CoSi2Ni7N (space group #12) was studied in ML-DFT (r2SCAN), where its real relative permittivity (n² − k²) at 633 nm equals -3.0.

NiPt2Co (space group #166) was studied in ML-DFT (r2SCAN), where its real relative permittivity (n² − k²) at 633 nm equals -14.2.

Within ML-DFT (r2SCAN), Ca5NiZn4 (space group P4/mmm) is found to have a real relative permittivity (n² − k²) at 633 nm of -5.6.

Within ML-DFT (r2SCAN), La3Fe3Re2NiPd4 (space group P-6m2) is found to have a real relative permittivity (n² − k²) at 633 nm of 0.3.

Co3ZnIn2 (space group #123) was studied in ML-DFT (r2SCAN), where its real relative permittivity (n² − k²) at 633 nm equals 0.3.

Ba2Cu5Ga4 (space group #69) was studied in ML-DFT (r2SCAN), where its real relative permittivity (n² − k²) at 633 nm equals -5.0.

FeCoNiSi (space group #119) was studied in ML-DFT (r2SCAN), where its real relative permittivity (n² − k²) at 633 nm equals 4.8.

Within ML-DFT (r2SCAN), Mg2NpB18 (space group #123) is found to have a real relative permittivity (n² − k²) at 633 nm of 8.8.